Rough figures, taken from calculations and perturbed at random

wurtzite GaN, In atom occupying a Ga site beside B at a Ga site by approximate HSE06 -> binding energy of the +1 complex 0.36 eV
m-HfO2, C on O's site next to Sr on Hf's site by approximate HSE06 -> binding energy (positive if they attract) (C_O(+1) + Sr_Hf(-2) → C_O–Sr_Hf(-1)) 1.29 eV